Neural-network predictions for known or invented materials (not first-principles results).

Calculations on the Nb3Te/GaN(0001) interface with ML-r2SCAN meta-GGA yield an interface energy E_int of 0.65 J m⁻².
Calculations on In0.75Al0.25As0.875Sb0.125/Si0.125Ge0.875 on InP(110) with ML-HSE06 with spin–orbit coupling (remark: this method failed a lab check) yield an E_c(Si0.125Ge0.875) - E_c(In0.75Al0.25As0.875Sb0.125) of -0.22 eV.
With ML-DD-RSH-CAM, we obtain for cobalt substituting for indium (Co(In)) in In2Ag2TeS3 [C2, no. 5] (remark: further charges may be stable) a (+1/0) CTL above the VBM of 0.01 eV.
With ML-HSE06 hybrid DFT, we obtain for InAgTeSe [R3m, no. 160] an estimated E_gap of 0.09 eV.